## amorphous In21.1Ge11.3Al5.3O62.3
ML-r2SCAN+rVV10 results
remark: a learned potential made the glass
mass per unit volume: 5.72 g/cc

## BaAg2SiS4 [I222]
ML-r2SCAN results
ion-clamped dielectric constant (r²SCAN): 5.62

## Cs2ZnOF2 [Cmcm]
ML-HSE06 results
estimated band gap: 4.10 eV

## In4SnSe4 [Pa-3], substitutional Br on the Se site
ML-HSE06 results
remark: further charges may be stable
(1+/0) CTL above the VBM: 1.51 eV

## CrTiIrPt [Pmmm]
ML-r2SCAN results
G-modulus: 114 GPa

## CrTa3O6 [P6322]
ML-DD-RSH-CAM with spin-orbit coupling results
estimated band gap: 1.09 eV

## monolayer BiOBr on Ca2N
ML-r2SCAN+rVV10 results
ideal work of separation (unrelaxed): 1.56 J m-2

## Sr2Zr7O16 [R-3]
ML-HSE06 results
estimated band gap: 5.67 eV

## amorphous SiO2–HfO2 dielectric stack whose Al–In–O interlayer contains 3.6×10¹⁴ cations per square centimetre (50% Al and 50% In)
ML-r2SCAN results
remark: a learned potential made the glass; this method failed a lab check; the HfO2 is largely crystalline
threshold voltage shift: -0.015 V

## amorphous Ta15.21Nb12.63Si0.86O71.31
ML-r2SCAN with HSE06's shift results
remark: a learned potential made the glass; this method failed a lab check
estimated Tauc optical gap: 4.32 eV

## AlS2 [P1]
ML-r2SCAN+rVV10 results
formation energy from the elements: -0.93 eV per atom

## glassy Si₀.₄₆Al₀.₄₃Y₀.₁₁O₁.₅₇₉N₀.₁₀₁
ML-r2SCAN results
remark: a learned potential made the glass
low-frequency dielectric constant: 7.29

## MgHg2Se3 [Cc], (3 3 -1) facet, from the bulk band edges
ML-HSE06 results
ionization potential: 6.17 eV

## Cmcm CaAg(001) on top of P63/mmc CrSb(10-10)
ML-r2SCAN+rVV10 results
remark: this method failed a lab check
separation work: 1.84 J m-2

## Ca2Fe7O18 [P-1]
ML-r2SCAN results
G-modulus: 52 GPa

## RbAgBr2 [Cmcm]
ML-r2SCAN+rVV10 results
remark: without LO-TO splitting
highest phonon wavenumber at q = 0 (without LO–TO splitting): 153 1/cm